Surrogate-model predictions

θ-aluminium oxide, Seᵢ migration, net charge 0 | surrogate r2SCAN | migration barrier: 0.25 eV
diamond-cubic carbon, vacancy-mediated arsenic diffusion on the carbon sublattice, singly negative | ML-predicted r2SCAN | migration barrier: 8.37 eV
β-trisilicon tetranitride, vacancy-mediated bromine diffusion on the nitrogen sublattice, triply positive | ML-estimated HSE06 | migration barrier: 4.92 eV
garnet Y₃Al₅O₁₂, Caᵢ migration, doubly positive | ML-predicted r2SCAN | migration barrier: 0.88 eV
3C-carborundum, vacancy-mediated lithium diffusion on the silicon sublattice, singly negative | ML-estimated r2SCAN | migration barrier: 3.85 eV
bulk 2H-molybdenum(IV) sulfide, Wᵢ migration, net charge +6 | estimated HSE06 | migration barrier: 1.63 eV
bulk 2H-tungsten(IV) selenide, Ptᵢ migration, net charge 0 | ML-estimated r2SCAN | migration barrier: 1.24 eV
orthorhombic nickel monosilicide, vacancy-mediated cadmium diffusion on the nickel sublattice | ML-r2SCAN | migration barrier: 2.46 eV
rock salt tantalum monocarbide, vacancy-mediated germanium diffusion on the carbon sublattice | ML-predicted r2SCAN | migration barrier: 4.19 eV
MgO (space group Fm-3m), Ti migration by the vacancy mechanism, rock-salt, on Mg's site, paired with a vacancy of Mg, charge -2 | ML-predicted HSE06 | migration barrier: 2.37 eV
α-quartz germanium oxide, Mnᵢ migration, singly positive | surrogate HSE06 | migration barrier: 0.28 eV
diamond-cubic germanium, Taᵢ migration, net charge 0 | ML-estimated HSE06 | migration barrier: 1.81 eV
hexagonal lanthanum(III) oxide, Pᵢ migration, singly positive | ML-estimated r2SCAN | migration barrier: 1.23 eV
wurtzite aluminium nitride, Ruᵢ migration, triply positive | ML-r2SCAN | migration barrier: 2.48 eV
monoclinic hafnium dioxide, Cᵢ migration, doubly positive | ML-estimated r2SCAN | migration barrier: 1.31 eV
InP (space group F-43m), S migration by the interstitial mechanism, zinc-blende, charge +1 | estimated HSE06 | migration barrier: 1.21 eV